MgMnCo4 [F-43m]; ML-r²SCAN; ratio of absorption cross-section to particle volume for a small sphere suspended in water at wavelengths of 700 to 1350 nm 4.3 μm²/μm³
Sr3Zn2Au2Ge4 [Immm]; ML-r²SCAN; ratio of absorption cross-section to particle volume for a small sphere suspended in water at wavelengths of 700 to 1350 nm 7.4 μm²/μm³
cubic WRhZnSi [F-43m]; ML-r²SCAN; ratio of absorption cross-section to particle volume for a small sphere suspended in water at wavelengths of 700 to 1350 nm 5.6 μm²/μm³
monoclinic La8Pt2Cu [C2/m]; ML-r²SCAN; ratio of absorption cross-section to particle volume for a small sphere suspended in water at wavelengths of 700 to 1350 nm 4.0 μm²/μm³
rhombohedral Hf12Cr [R-3m]; ML-r²SCAN; ratio of absorption cross-section to particle volume for a small sphere suspended in water at wavelengths of 700 to 1350 nm 4.3 μm²/μm³
orthorhombic YZnTe2 [Amm2]; ML-r2SCAN+rVV10; ratio of absorption cross-section to particle volume for a small sphere suspended in water at wavelengths of 700 to 1350 nm 7.1 μm²/μm³
cubic ScCoSn9Pd2Ru [F-43m]; ML-r²SCAN; ratio of absorption cross-section to particle volume for a small sphere suspended in water at wavelengths of 700 to 1350 nm 4.7 μm²/μm³
orthorhombic Y2Sn5Bi2Pt3Rh5 [Cmme]; ML-r²SCAN; ratio of absorption cross-section to particle volume for a small sphere suspended in water at wavelengths of 700 to 1350 nm 5.3 μm²/μm³
trigonal SiGeTe4 [P-3m1]; ML-r2SCAN+rVV10; ratio of absorption cross-section to particle volume for a small sphere suspended in water at wavelengths of 700 to 1350 nm 6.1 μm²/μm³
V3Zr2Au3 [P63/mcm]; ML-r²SCAN; ratio of absorption cross-section to particle volume for a small sphere suspended in water at wavelengths of 700 to 1350 nm 4.0 μm²/μm³
monoclinic Pd5PtZn4 [C2/c]; ML-r²SCAN; ratio of absorption cross-section to particle volume for a small sphere suspended in water at wavelengths of 700 to 1350 nm 4.9 μm²/μm³
tetragonal DyMgPd4Ga2 [P4/mmm]; ML-r²SCAN; ratio of absorption cross-section to particle volume for a small sphere suspended in water at wavelengths of 700 to 1350 nm 5.3 μm²/μm³